Approximate values from a learned model (not calculations):

[ML-r2SCAN+rVV10 with HSE06 band edges] P4/mbm Hf3Si2(110) on Pnma CuSbS2(001) (remark: this method failed a lab check): n-type Schottky barrier = 0.71 eV
[ML-r2SCAN+rVV10 with HSE06 band edges] Fm-3m Ag(111) on R-3c GaF3(01-12), fit 2 (remark: this method failed a lab check): n-type Schottky barrier = 0.46 eV